We used a machine-learned model to estimate what the named method would give for every value below; these are not calculations or measurements. Some random noise has been added.

Going by ML-estimated DFT-r2SCAN, the interfacial work of separation for a layer of Cu(001) on a substrate of TaN-terminated ε-Fe2N-type Ta2N(-12-11) with N impurities at 1.4e15 cm⁻² sandwiched between them (remark: not checked against measurements) should be about 0.8 J m⁻².
For Fe in an interstitial position paired with Nb at the Sn position (Fe_i–Nb_Sn) in cassiterite (tin dioxide), we find the ML-estimated DFT-HSE06 binding energy (positive if they attract) (between neutral defects) to be 0.6 eV.
We consider Cr at the Si position adjacent to a Na interstitial defect in zinc-blende SiGe (an ordered alloy), for which the ML-estimated DFT-HSE06 E_bind for neutral defects (energy cost of separating the pair) is 1.4 eV.
Next is interstitial Sc next to interstitial Zn in hexagonal La2O3 (P-3m1), where ML-estimated DFT-HSE06 puts the binding energy (positive if they attract) (between neutral defects) at about 1.2 eV.
Q: What is the ML-estimated DFT-r2SCAN relaxed work of separation for the In(101)-on-Co2Si-type Ni2Si(210) interface carrying a sheet density of 1.2e15 N atoms per cm² (remark: not checked against measurements)? A: 0.5 J m⁻².
Going by ML-estimated DFT-r2SCAN, the segregation energy (dopant energy at the best interface site minus that inside the semiconductor) for As at a site normally held by Ge at the interface of Ge(001) with an overlayer of Ni2Ge (Co2Si type) (remark: an idealized interface) should be -1.1 eV.
Density functional theory with ML-estimated r2SCAN+rVV10 puts the work of separation after relaxation for the Au(001)-on-rutile-type ZnF2(110) interface carrying B at a coverage of 0.92 ML (remark: this method failed a lab check: a work of adhesion's change between two substrates) at about 0.9 J m⁻².
If you need the work of separation (relaxed separated slabs minus the joined interface, per unit area, with the impurity on its preferred side) for the Cu(001)-on-WC-terminated ζ-Fe2N-type W2C(110) interface carrying 3.8 F atoms per square nanometre (remark: this method has passed no lab check, and failed one on pairs that react), ML-estimated r2SCAN+rVV10 gives 2.14 J m⁻².
For a defect pair of an oxygen vacancy and tellurium substituting for oxygen in monoclinic InGaZnO₄ (indium gallium zinc oxide) (P2/m, an ordered alloy), ML-estimated DFT-HSE06 gives the complex binding energy (neutral defects, positive means attraction) as 0.44 eV.
